Approximate values from a learned model for possibly hypothetical materials.

ML-r2SCAN meta-GGA gives AuInPd (Cmcm, no. 63) a free-carrier plasma frequency of 7.0 eV.
ML-HSE06 with spin–orbit coupling predicts that the junction between MgS0.125Se0.0625Te0.8125 and MgTe on a (001) Zn0.125Cd0.875Te substrate (remark: this method failed a lab check) has a VBM of MgS0.125Se0.0625Te0.8125 relative to MgTe of 0.0 eV.
ML-r2SCAN meta-GGA gives the interface between NbCrN and AlN(10-10) an interface energy of 1.2 J/m².
ML-r²SCAN+rVV10 gives the CNNaO(001) surface (P21/m, no. 11) a surface energy per unit area of 0.3 J/m².
ML-r2SCAN meta-GGA gives AgPd2Pt2 (C2/c, no. 15) a ΔHf of 0.0 eV atom⁻¹.
ML-r2SCAN meta-GGA gives Ba8Bi3CaO8 (I-4, no. 82) an estimated VBM–CBM gap of 0.0 eV.
ML-r²SCAN+rVV10 predicts that ML MoSSe (S side down)/Nb(100) has an energy per unit area to separate the interface into unrelaxed slabs of 3.5 J/m².
ML-r2SCAN meta-GGA predicts that amorphous (P2O5)0.821(La2O3)0.066(MgO)0.113 (remark: a learned potential made the glass) has an εs of 5.7.